ML estimates for materials that may not exist:

ML-HSE run on RuLiF₅ (0 2 1) surface (space group C2/c), from the bulk band edges finished: IP = 9.0 eV
ML-HSE run on Al₅C₃N (112̄0) surface (space group P6₃/mmc), from the bulk band edges finished: IP = 5.0 eV
ML-HSE run on NbMg₂N₃ (1 3 3̄) surface (space group Cc), from the bulk band edges finished: IP = 5.1 eV
ML-r²SCAN+U run on Cu2FeB2O6 (space group P21/c), (10-1) surface, from the bulk band edges finished: IP = 5.4 eV